Estimates for ideal, clean interfaces

CuInO₂(11-20) [R-3m] covered by TaMoN(001) [P4/nmm] by ML-estimated r2SCAN+rVV10 (remark: this method failed a lab check: work of separation) → work of separation 1.85 J/m²
TiO(201) [C2/m] covered by NiGe(001) [Pnma] by ML-estimated r2SCAN+rVV10 → work of separation 2.57 J/m²
Os(0001) [P6₃/mmc] covered by Ta₂C(0001) [P-3m1] by ML-estimated r2SCAN+rVV10 → work of separation 6.34 J/m²
P63/mcm Zr5Si3(10-10) on Cmcm CaSO4(001) by ML-estimated r2SCAN+rVV10 (remark: this method failed a lab check: work of separation) → work of separation 0.96 J/m²
Hf(0001) on a LaGaO₃(010) substrate by ML-estimated r2SCAN+rVV10 (remark: this method failed a lab check: a work of adhesion's change between two substrates) → work of separation 4.02 J/m²
NiSi(011) [Pnma] covered by Pa(110) [I4/mmm] by ML-estimated r2SCAN+rVV10 → work of separation 3.86 J/m²
NbIr(110) [P4/mmm] covered by TaC(100) [Fm-3m] by ML-estimated r2SCAN+rVV10 → work of separation 3.47 J/m²
BaF₂(110) [Fm-3m] covered by Na(110) [Im-3m] by ML-estimated r2SCAN+rVV10 (remark: this method failed a lab check: work of separation) → work of separation 0.34 J/m²
I-4 Zr3Te(110) on P63/mmc Co(0001) by ML-estimated r2SCAN+rVV10 → work of separation 4.1 J/m²
Ni(111) on a Sr-ended SrVO₃(001) substrate by ML-estimated r2SCAN+rVV10 (remark: this method has passed no lab check, and failed one on pairs that react) → work of separation 1.31 J/m²
MnPt(001) [P4/mmm] covered by Ba₂Nb₅O₉(001) [P4/mmm] by ML-estimated r2SCAN+rVV10 → work of separation 2.55 J/m²
RbAlF₄(001) [P4/mbm] covered by HfGe₂(010) [Cmcm] by ML-estimated r2SCAN+rVV10 (remark: this method failed a lab check: work of separation) → work of separation 0.22 J/m²
Ca₂SnO₄(010) [Pbam] covered by LaCu₂(10-10) [P6/mmm] by ML-estimated r2SCAN+rVV10 (remark: this method failed a lab check: work of separation) → work of separation 3.01 J/m²
Sr₂GeSe₄(100) [Ama2] covered by Ga₂Se₃(010) [Cc] by ML-estimated r2SCAN+rVV10 → work of separation 0.9 J/m²
TbMg(100) [Pm-3m] covered by HoTe(100) [Fm-3m] by ML-estimated r2SCAN+rVV10 → work of separation 1.59 J/m²
ZrTe₃(001) [P2₁/m] covered by SrTl(110) [Pm-3m] by ML-estimated r2SCAN+rVV10 → work of separation 1.32 J/m²
Cr(110) on an OsO₂(110) substrate by ML-estimated r2SCAN+rVV10 (remark: this method has passed no lab check, and failed one on pairs that react) → work of separation 3.97 J/m²
B₆P(10-11) [R-3m] covered by PdCu₃(110) [Pm-3m] by ML-estimated r2SCAN+rVV10 (remark: this method failed a lab check: work of separation) → work of separation 3.39 J/m²
F-43m CdSe(100) on P4/nmm LaOBr(001) by ML-estimated r2SCAN+rVV10 → work of separation 0.41 J/m²
WC(11-20) [P-6m2] covered by ScB₁₂(110) [Fm-3m] by ML-estimated r2SCAN+rVV10 → work of separation 4.64 J/m²
Pca21 HfO2(100) on I4/mmm SrO2(001) by ML-estimated r2SCAN+rVV10 → work of separation 1.22 J/m²
Pm-3m BaZrO3(110) on P-3m1 SrMg2Sb2(0001) by ML-estimated r2SCAN+rVV10 → work of separation 0.99 J/m²
TiH₂(101) [I4/mmm] covered by Mo₂C(010) [Pbcn] by ML-estimated r2SCAN+rVV10 → work of separation 3.39 J/m²
Ibam V6Si5(010) on I4/mmm In(101) by ML-estimated r2SCAN+rVV10 → work of separation 2.02 J/m²